{"formula": "RuPtZn6", "sg": "Fm-3m", "xc": "ML-r2SCAN meta-GGA", "formation energy [eV per atom]": -0.3}